Rough figures, taken from calculations and perturbed at random

Compound & Symmetry & System & Method & Remark & Result \\
\hline
4H-SiC & P63mc & Be_Si-P_Si complex & approximate HSE06 & - & binding energy for Be_Si(-1) + P_Si(+1) → Be_Si–P_Si(0) 1.09 eV \\
HfSiO4 & I41/amd & first-neighbour pair formed by the H interstitial and substitutional N on the O site & approximate HSE06 & - & pair binding energy at total charge 0 2.21 eV \\
Hf0.5Zr0.5O2 in hafnia's polar orthorhombic form, with Hf and Zr in alternate (001) planes & - & Mg at a Hf site beside a C_O substitution & approximate HSE06 & the host may rearrange around C_O–Mg_Hf(+4); C_O–Mg_Hf(+4) may not be converged; the host may rearrange around C_O(+6); C_O(+6) may not be converged; the host may rearrange around Mg_Hf(+1); a lower state of Mg_Hf(+1) may be missing & binding energy when E_F lies at the host's own trapped hole's level 1.72 eV \\
monoclinic ZrO2 & - & Ge on Zr's site next to Mg on Zr's site & approximate HSE06 & the host may rearrange around Ge_Zr–Mg_Zr(0); the host may rearrange around Mg_Zr(+2) & binding energy (positive if they attract) (Fermi level at the host's own trapped hole's level) -0.2 eV \\